# Neural-network predictions (not first-principles results)

Calculations on SrPdTeO$_{6}$ in P$\bar{3}$1c with ML-r2SCAN+rVV10 yield a width of the widest forbidden frequency range between phonon bands of 122 1/cm.
Calculations on a neutral Na vacancy in NaCuTe in P4/nmm (Na-rich) with ML-r2SCAN+rVV10 yield a change in net magnetic moment of 0.06 Bohr magnetons.